1. C (No. 194), Ge at infinite dilution: ML-r2SCAN+rVV10 enthalpy of dissolution of the solute from its elemental form 6.00 eV
2. fcc Ag, Ru at infinite dilution: ML-r2SCAN enthalpy of dissolution of the solute from its elemental form 2.03 eV
3. A15 Mo, Si at infinite dilution: ML-r2SCAN enthalpy of dissolution of the solute from its elemental form -0.81 eV
4. Bi (No. 166), Ta at infinite dilution: ML-r2SCAN+rVV10 enthalpy of dissolution of the solute from its elemental form 3.18 eV
5. Ru (No. 194), Se at infinite dilution: ML-r2SCAN enthalpy of dissolution of the solute from its elemental form 1.92 eV
6. Fe (No. 225), Ru at infinite dilution: ML-r2SCAN enthalpy of dissolution of the solute from its elemental form 0.36 eV
7. Pt (No. 229), Mo at infinite dilution: ML-r2SCAN enthalpy of dissolution of the solute from its elemental form -1.69 eV